# Predictions of a model fitted to DFT for known or invented materials

MgCo2Al6O12 (magnesium cobalt aluminum oxide) (I41/amd) by ML-r2SCAN+U -> formation energy -3.0 eV/atom
Ti19.8Al16.2O64 glass by ML-DFT-r2SCAN (remark: a learned potential made the glass) -> static dielectric constant 19